Machine-learning estimates, not calculations

[surrogate r2SCAN+rVV10] Pd(110) covered by Cu15Si4(110): work of interfacial separation = 4.15 J/m^2
[surrogate r2SCAN+rVV10] interface between Nb(110) and Ta-terminated aluminium diboride-type TaB2(0001) (remark: this method has passed no lab check, and failed one on pairs that react): work of separation (WoS) = 5.4 J/m^2
[surrogate r2SCAN+rVV10] Pt(111) on In2O3(110) (bixbyite structure) (remark: this method failed a lab check: a work of adhesion's change between two substrates): work of separation (WoS) = 1.62 J/m^2
[surrogate r2SCAN+rVV10] R-3m PdCoO2(01-15) on Fm-3m Tl2PtCl6(100) (remark: this method failed a lab check: work of separation): work of interfacial separation = 1.06 J/m^2
[surrogate r2SCAN+rVV10] Pmmn TaNi3(010) on I4/mmm La2O2Te(103) (remark: this method failed a lab check: work of separation): work of interfacial separation = 2.1 J/m^2
[surrogate r2SCAN+rVV10] TmAu(111) covered by bcc W(110): work of interfacial separation = 3.22 J/m^2
[surrogate r2SCAN+rVV10] P63/mcm Zr5Si3(0001) on Fm-3m Co2MnSi(111): work of interfacial separation = 4.11 J/m^2
[surrogate r2SCAN+rVV10] BaBiO3(010) covered by Cu(110) (remark: this method failed a lab check: work of separation): work of interfacial separation = 1.99 J/m^2
[surrogate r2SCAN+rVV10] Ti2O(01-11) covered by YbIn(111): work of interfacial separation = 2.22 J/m^2
[surrogate r2SCAN+rVV10] SnSe(100) (Pnma) covered by NdMg2(111) (remark: this method failed a lab check: work of separation): work of interfacial separation = 1.64 J/m^2
[surrogate r2SCAN+rVV10] Bi2GeO5(100) covered by cubic La(100) (remark: this method failed a lab check: work of separation): work of interfacial separation = 3.51 J/m^2
[surrogate r2SCAN+rVV10] Ti2AlN(0001) covered by NiAs(10-11): work of interfacial separation = 4.52 J/m^2
[surrogate r2SCAN+rVV10] P-3m1 Sm2O2S(0001) on Fm-3m TbN(100): work of interfacial separation = 1.03 J/m^2
[surrogate r2SCAN+rVV10] Pnma Ni2Ge(001) on I-42d CuGaS2(110) (remark: this method failed a lab check: work of separation): work of interfacial separation = 2.13 J/m^2
[surrogate r2SCAN+rVV10] Fm-3m MgS(100) on Fd-3m La2Hf2O7(110): work of interfacial separation = 0.94 J/m^2
[surrogate r2SCAN+rVV10] MgSe(100) covered by CdP2(100): work of interfacial separation = 0.46 J/m^2
[surrogate r2SCAN+rVV10] CdGeAs2(100) covered by PdCoO2(01-12) (remark: this method failed a lab check: work of separation): work of interfacial separation = 1.17 J/m^2
[surrogate r2SCAN+rVV10] hexagonal C(0001) covered by monoclinic MoO2(10-1): work of interfacial separation = 0.44 J/m^2
[surrogate r2SCAN+rVV10] IrGe4(0001) covered by PtCoO2(0001): work of interfacial separation = 4.61 J/m^2
[surrogate r2SCAN+rVV10] PrOI(001) covered by FeB(210) (remark: this method failed a lab check: work of separation): work of interfacial separation = 0.37 J/m^2
[surrogate r2SCAN+rVV10] Im-3m Cs(100) on Imma Zn2SnO4(001) [spinel (100)] (remark: this method failed a lab check: work of separation): work of interfacial separation = 0.93 J/m^2
[surrogate r2SCAN+rVV10] Ca(111) covered by TbZn(100): work of interfacial separation = 1.54 J/m^2
[surrogate r2SCAN+rVV10] SiS2(010) covered by CuS2(100) (remark: this method failed a lab check: work of separation): work of interfacial separation = 0.33 J/m^2
[surrogate r2SCAN+rVV10] Cmcm CaSO4(010) on F-43m SiC(100): work of interfacial separation = 0.8 J/m^2
[surrogate r2SCAN+rVV10] WN(10-10) covered by Ag(111): work of interfacial separation = 1.19 J/m^2
[surrogate r2SCAN+rVV10] trigonal Si3N4(10-10) covered by LaMg(110) (remark: this method failed a lab check: work of separation): work of interfacial separation = 2.97 J/m^2
[surrogate r2SCAN+rVV10] Mo2N(001) covered by CuAu(101): work of interfacial separation = 2.81 J/m^2
[surrogate r2SCAN+rVV10] Fm-3m Co2MnGe(110) on Pm-3m PrHg(100): work of interfacial separation = 3.1 J/m^2
[surrogate r2SCAN+rVV10] Pm-3m TmTl(110) on P42/mnm ZnF2(100) (remark: this method failed a lab check: work of separation): work of interfacial separation = 2.05 J/m^2
[surrogate r2SCAN+rVV10] ZnSb(010) covered by ZrTe(10-10) (remark: this method failed a lab check: work of separation): work of interfacial separation = 0.3 J/m^2
[surrogate r2SCAN+rVV10] C2/m TaSb2(001) on C2/c MgGeO3(110) (remark: this method failed a lab check: work of separation): work of interfacial separation = 1.29 J/m^2
[surrogate r2SCAN+rVV10] interface between Zr(0001) and δ-MoN-type MoN(0001) (remark: this method has passed no lab check, and failed one on pairs that react): work of separation (WoS) = 5.24 J/m^2